glassy Al2O3–ZrO2–HfO2–BaO (22 mol% Al2O3, 36.6 mol% ZrO2, 30.5 mol% HfO2, 11 mol% BaO) by ML-r2SCAN+rVV10 (remark: a learned potential made the glass) → formation energy E_f -3.51 eV atom⁻¹